ML estimates for possibly hypothetical materials.

crystal & symmetry & system & theory & E$_{vac}$ − E$_{VBM}$ [eV] \\
\hline
MgAl$_{2}$SiP$_{4}$(001) surface & P$\bar{4}$2m & from the bulk band edges & ML-r2SCAN+rVV10 & 5.12 \\
cadmium selenide(10$\bar{1}$0) surface & P6$_{3}$mc & from the bulk band edges & ML-r2SCAN & 6.05 \\
C$_{9}$H$_{13}$NO$_{4}$(010) surface & P2$_{1}$ & from the bulk band edges & ML-r2SCAN+rVV10 & 5.84 \\
InZrSbO$_{6}$(110) surface & P4$_{2}$nm & from the bulk band edges & ML-HSE06 & 8.71 \\
Hf$_{3}$Sc$_{6}$In$_{2}$MoN$_{14}$(100) surface & P2$_{1}$/m & from the bulk band edges & ML-r2SCAN & 4.44 \\
RbFeIrO$_{6}$(201) surface & C2 & from the bulk band edges & ML-r2SCAN+U & 5.82 \\
Y$_{2}$CaSe$_{4}$(111) surface & Fd$\bar{3}$m & from the bulk band edges & ML-HSE06 & 5.05 \\
Sr$_{2}$NiF$_{8}$(100) surface & C2 & from the bulk band edges & ML-r2SCAN & 9.05 \\